MnMoF6 (C2/m); ML-r²SCAN+U and HSE06; ν of the strongest IR band: 530 cm-1
Sr5CaTiIr4 (R-3m); ML-DFT (r2SCAN); λ at the reflectance dip: 510 nm